{"compound": "La-Ca-V compound LaCa4V", "space_group": "F-43m, cubic", "method": "ML-r2SCAN", "imaginary dielectric function ε_2 (interband only) at 0.75 eV": 46.9}
{"compound": "AlTaMoRh", "space_group": "F-43m", "method": "ML-r2SCAN", "imaginary dielectric function ε_2 (interband only) at 0.75 eV": 22.6}
{"compound": "La-Er-V compound La3ErV2", "space_group": "Pmc2_1, orthorhombic", "method": "ML-r2SCAN", "imaginary dielectric function ε_2 (interband only) at 0.75 eV": 64}
{"compound": "palladium platinum phosphide (Pd4Pt2P)", "space_group": "C2/m, monoclinic", "method": "ML-r2SCAN", "imaginary dielectric function ε_2 (interband only) at 0.75 eV": 66}
{"compound": "Ru-Au-Pt compound RuAu6Pt", "space_group": "P4/mmm, tetragonal", "method": "ML-r2SCAN", "imaginary dielectric function ε_2 (interband only) at 0.75 eV": 64}
{"compound": "Sc-Ni-Ga compound ScNi4Ga8", "space_group": "I4/mmm, tetragonal", "method": "ML-r2SCAN", "imaginary dielectric function ε_2 (interband only) at 0.75 eV": 47.2}
{"compound": "La2RhPd", "space_group": "P21/m", "method": "ML-r2SCAN", "imaginary dielectric function ε_2 (interband only) at 0.75 eV": 17.7}
{"compound": "cobalt palladium phosphide (CoPd5P)", "space_group": "P4/mmm, tetragonal", "method": "ML-r2SCAN", "imaginary dielectric function ε_2 (interband only) at 0.75 eV": 32.6}
{"compound": "Sr-Ag-Pt compound Sr2Ag5Pt5", "space_group": "Pmmm, orthorhombic", "method": "ML-r2SCAN", "imaginary dielectric function ε_2 (interband only) at 0.75 eV": 18.3}
{"compound": "BaCaZn8GaGe", "space_group": "P6_3/mmc, hexagonal", "method": "ML-r2SCAN", "imaginary dielectric function ε_2 (interband only) at 0.75 eV": 58}
{"compound": "platinum indium phosphide (Pt8In2P)", "space_group": "P4/mmm, tetragonal", "method": "ML-r2SCAN", "imaginary dielectric function ε_2 (interband only) at 0.75 eV": 32.2}
{"compound": "lanthanum silver gallium oxide (La4AgGaO)", "space_group": "Cmcm, orthorhombic", "method": "ML-r2SCAN", "imaginary dielectric function ε_2 (interband only) at 0.75 eV": 43.2}
{"compound": "Sc-Sn-Al compound Sc3SnAl8", "space_group": "R3m, rhombohedral", "method": "ML-r2SCAN", "imaginary dielectric function ε_2 (interband only) at 0.75 eV": 60}
{"compound": "Y-Ni-Zn compound Y4Ni3Zn", "space_group": "Pm, monoclinic", "method": "ML-r2SCAN", "imaginary dielectric function ε_2 (interband only) at 0.75 eV": 52}
{"compound": "Cu-Rh-Al compound Cu4Rh3Al", "space_group": "I4/mmm, tetragonal", "method": "ML-r2SCAN", "imaginary dielectric function ε_2 (interband only) at 0.75 eV": 49.6}
{"compound": "Ba5Au2Zn", "space_group": "I4/mcm", "method": "ML-r2SCAN", "imaginary dielectric function ε_2 (interband only) at 0.75 eV": 44.9}
{"compound": "CaVZn2CrIn", "space_group": "I4/mmm, tetragonal", "method": "ML-r2SCAN", "imaginary dielectric function ε_2 (interband only) at 0.75 eV": 26.0}
{"compound": "Ba-Pd-Cu-Al compound Ba2Pd3CuAl4", "space_group": "P-4m2, tetragonal", "method": "ML-r2SCAN", "imaginary dielectric function ε_2 (interband only) at 0.75 eV": 52}
{"compound": "Mg2Ag2Cu", "space_group": "Fdd2", "method": "ML-r2SCAN", "imaginary dielectric function ε_2 (interband only) at 0.75 eV": 57}
{"compound": "LaMnCo3As2Rh2", "space_group": "I-4m2, tetragonal", "method": "ML-r2SCAN", "imaginary dielectric function ε_2 (interband only) at 0.75 eV": 37.3}
{"compound": "Sc3TaNb4Cu2Rh6", "space_group": "P-1, triclinic", "method": "ML-r2SCAN", "imaginary dielectric function ε_2 (interband only) at 0.75 eV": 57}
{"compound": "Rh-Mg-Co compound Rh2MgCo", "space_group": "Fm-3m, cubic", "method": "ML-r2SCAN", "imaginary dielectric function ε_2 (interband only) at 0.75 eV": 30.6}
{"compound": "YMgGa30Pt7Au9", "space_group": "P4/mmm, tetragonal", "method": "ML-r2SCAN", "imaginary dielectric function ε_2 (interband only) at 0.75 eV": 58}
{"compound": "CrCoIr2", "space_group": "Cmcm", "method": "ML-r2SCAN", "imaginary dielectric function ε_2 (interband only) at 0.75 eV": 50.8}